Machine-learning estimates, not calculations

* corundum (Al₂O₃), Ti_Al–Fe_Al pair: estimated HSE06 (remark: shallow levels aren't counted) (2-/3-) thermodynamic transition level above the valence band edge 7.8 eV